The numbers that follow are not calculations or measurements: all are machine-learned estimates of what the specified method would give. Some random noise has been added.

What does ML-DFT-HSE06 give for the Eb (neutral defects, energy cost of separating the pair) of an interstitial copper atom adjacent to an interstitial hydrogen atom in diamond cubic Si? about 0.9 eV.
If ML-DFT-HSE06 is used for the S interstitial neighboring the B interstitial in silicon-I, the resulting binding energy (positive if they attract) (between neutral defects) is about 2.04 eV.
We consider the S–Cl complex ($\mathrm{S_{Si}}$–$\mathrm{Cl_{i}}$) in diamond cubic Si (Fd$\bar{3}$m, cubic), for which the ML-DFT-HSE06 E$_b$ (positive if bound) for neutral defects is 1.8 eV.
When a pair made of a substitutional arsenic impurity and a substitutional arsenic impurity in diamond-cubic Ge (Fd-3m, No. 227) is treated with ML-DFT-HSE06, the Eb (neutral defects, positive if bound) is 0.32 eV.
Question: For strontium incorporated on the germanium sublattice adjacent to strontium incorporated on the silicon sublattice (SrGe–SrSi) in zinc blende SiGe (alloy with ordered site occupancy), what is the binding energy (positive if they attract) (between neutral defects) in ML-DFT-HSE06? Answer: 2.2 eV.
The ML-DFT-HSE06 value of the binding energy of the complex (positive means attraction) for neutral defects for Nbᵢ-Pd_{Si} in zinc-blende Si₀.₅Ge₀.₅ (F4̄3m, an ordered alloy) is 2.0 eV.
